Surrogate-model predictions

- ReSi on a-Al₂O₃: ML-r²SCAN (remark: a learned potential made the glass; this method failed a lab check) effective workfunction Φ_eff 4.12 eV
- CaZr on a-ZrO₂: ML-r²SCAN (remark: a learned potential made the glass; this method failed a lab check) effective workfunction Φ_eff 3.57 eV
- Pd₃Ta on a-ZrO₂: ML-r²SCAN (remark: a learned potential made the glass; this method failed a lab check) effective workfunction Φ_eff 4.36 eV
- La₃Sr on a-ZrO₂, with 2 O/nm² at the interface: ML-r²SCAN (remark: a learned potential made the glass; this method failed a lab check) effective workfunction Φ_eff 3.50 eV
- PdZr on a-HfSiO₄: ML-r²SCAN (remark: a learned potential made the glass; this method failed a lab check) effective workfunction Φ_eff 4.01 eV
- PtIr on a-SiO₂: ML-r²SCAN (remark: a learned potential made the glass; this method failed a lab check) effective workfunction Φ_eff 5.06 eV
- Y₃Re on a-ZrO₂: ML-r²SCAN (remark: a learned potential made the glass; this method failed a lab check) effective workfunction Φ_eff 3.55 eV
- crystalline Mo₃NbC₄ on a-Al₂O₃, with 7 O/nm² at the interface: ML-r²SCAN (remark: a learned potential made the glass; this method failed a lab check) effective workfunction Φ_eff 4.88 eV
- AlCd on a-ZrO₂: ML-r²SCAN (remark: a learned potential made the glass; this method failed a lab check) effective workfunction Φ_eff 3.63 eV
- crystalline Ir₃MoC₄ on a-ZrO₂, with 2 O/nm² at the interface: ML-r²SCAN (remark: a learned potential made the glass; this method failed a lab check) effective workfunction Φ_eff 4.61 eV
- Ta₃Cr on a-HfO₂: ML-r²SCAN (remark: a learned potential made the glass; this method failed a lab check) effective workfunction Φ_eff 3.75 eV
- CoZn on amorphous ZrO2: ML-r²SCAN (remark: a learned potential made the glass; this method failed a lab check) effective workfunction Φ_eff 3.86 eV
- Lu₃Sn on a-ZrO₂: ML-r²SCAN (remark: a learned potential made the glass; this method failed a lab check) effective workfunction Φ_eff 3.56 eV
- largely disordered AlPd on a-HfO₂: ML-r²SCAN (remark: a learned potential made the glass; this method failed a lab check) effective workfunction Φ_eff 3.80 eV
- largely disordered Sc on a-Al₂O₃: ML-r²SCAN (remark: a learned potential made the glass; this method failed a lab check) effective workfunction Φ_eff 3.33 eV
- YRu on amorphous HfO2: ML-r²SCAN (remark: a learned potential made the glass; this method failed a lab check) effective workfunction Φ_eff 3.36 eV
- Co₃Be on a-SiO₂: ML-r²SCAN (remark: a learned potential made the glass; this method failed a lab check) effective workfunction Φ_eff 4.18 eV
- WNi on amorphous Al2O3: ML-r²SCAN (remark: a learned potential made the glass; this method failed a lab check) effective workfunction Φ_eff 4.28 eV
- Al3Pd on amorphous ZrO2: ML-r²SCAN (remark: a learned potential made the glass; this method failed a lab check) effective workfunction Φ_eff 3.62 eV
- Os3Sn on amorphous HfO2: ML-r²SCAN (remark: a learned potential made the glass; this method failed a lab check) effective workfunction Φ_eff 4.41 eV
- crystalline RuW on a-ZrO₂: ML-r²SCAN (remark: a learned potential made the glass; this method failed a lab check) effective workfunction Φ_eff 4.14 eV
- Mo3Ba on amorphous SiO2: ML-r²SCAN (remark: a learned potential made the glass; this method failed a lab check) effective workfunction Φ_eff 2.94 eV
- Ru3Pb on amorphous ZrO2: ML-r²SCAN (remark: a learned potential made the glass; this method failed a lab check) effective workfunction Φ_eff 4.35 eV
- Zn on a-HfO₂: ML-r²SCAN (remark: a learned potential made the glass; this method failed a lab check) effective workfunction Φ_eff 3.85 eV
- crystalline Sn₃Au on a-ZrO₂: ML-r²SCAN (remark: a learned potential made the glass; this method failed a lab check) effective workfunction Φ_eff 4.25 eV
- ReLa on amorphous SiO2: ML-r²SCAN (remark: a learned potential made the glass; this method failed a lab check) effective workfunction Φ_eff 3.02 eV
- crystalline CrOs on a-ZrO₂: ML-r²SCAN (remark: a learned potential made the glass; this method failed a lab check) effective workfunction Φ_eff 4.26 eV
- Co3Ru on amorphous ZrO2: ML-r²SCAN (remark: a learned potential made the glass; this method failed a lab check) effective workfunction Φ_eff 4.43 eV
- crystalline W3TiN4 on amorphous HfO2: ML-r²SCAN (remark: a learned potential made the glass; this method failed a lab check) effective workfunction Φ_eff 4.21 eV
- YRh on a-Al₂O₃: ML-r²SCAN (remark: a learned potential made the glass; this method failed a lab check) effective workfunction Φ_eff 3.52 eV
- crystalline HfPdN2 on amorphous HfO2: ML-r²SCAN (remark: a learned potential made the glass; this method failed a lab check) effective workfunction Φ_eff 4.16 eV
- Sb₃Mg on a-HfO₂: ML-r²SCAN (remark: a learned potential made the glass; this method failed a lab check) effective workfunction Φ_eff 3.75 eV